These calculated values have been blurred a little, so none is exact.

In this work, the ΔEm for 3D migration for migration of the Re(Ti)–Vac(Ti) pair in rocksalt TiN at the approximate r2SCAN meta-GGA level is 4.40 eV.
For migration of the Sn(Si)–Vac(Si) pair in diamond-cubic Si (q=0) (remark: In r2SCAN, at the lowest form, the triplet lies only +0.04 eV from the closed shell before it relaxes, and it has a path only in the smaller cell), the approximate HSE06 hybrid DFT ΔEm for 3D migration is about 1.5 eV.
For interstitial silver (Ag(i)) diffusion in corundum Al2O3 (q=+2, unpaired electrons: 1), we find the approximate HSE06 hybrid DFT ΔEm for 3D migration to be about 2.2 eV.
For a system consisting of Ta migration by the interstitial mechanism in ZnS (F-43m, zinc-blende, charge +4, unpaired electrons: 1) (remark: In r2SCAN a form with the displaced host atom further from the guest, or the host further rearranged, lies up to 0.2 eV below the lowest compact form), the approximate r2SCAN meta-GGA ΔEm for 3D migration is 0.9 eV.
What does approximate HSE06 hybrid DFT give for the migration barrier Em in the [0 0 1] direction of interstitial palladium (Pd(i)) diffusion in rutile SnO2 (q=+2)? 0.8 eV.
The ΔEm for 3D migration for interstitial iron (Fe(i)) diffusion in zincblende ZnSe (q=+2, unpaired electrons: 4), according to approximate r2SCAN meta-GGA, is about 0.52 eV.
Going by approximate r2SCAN meta-GGA, the ΔEm for 3D migration for As migration by the interstitial mechanism in TiO2 (I41/amd, anatase, charge +5) should be about 2.2 eV.
What does approximate r2SCAN meta-GGA give for the ΔEm for 3D migration of interstitial calcium (Ca(i)) diffusion in anatase TiO2 (q=+2)? 1.05 eV.
Density functional theory with approximate HSE06 hybrid DFT puts the (0 0 1) in-plane migration barrier for interstitial palladium (Pd(i)) diffusion in bulk 2H-WS2 (q=0) at 0.2 eV.
According to approximate HSE06 hybrid DFT, the ΔEm for 3D migration for interstitial fluorine (F(i)) diffusion in zincblende BAs (q=-1) equals 1.63 eV.
Our approximate r2SCAN meta-GGA estimate of the ΔEm for 3D migration for interstitial carbon (C(i)) diffusion in ordered zincblende Si0.5Ge0.5 (q=0) is 1.09 eV.
We report the approximate HSE06 hybrid DFT ΔEm for 3D migration for La migration by the vacancy mechanism in Sc2O3 (Ia-3, bixbyite, on Sc's site, paired with a vacancy of Sc, charge -3) as 3.09 eV.
In approximate r2SCAN meta-GGA, the ΔEm for 3D migration associated with Zr migration by the interstitial mechanism in LaAlO3 (R-3c, rhombohedral, charge +2, unpaired electrons: 2) (remark: In HSE06 the form with 0 unpaired electrons is 0.20 eV lower, and its own barrier is 2.22 eV) is 1.89 eV.
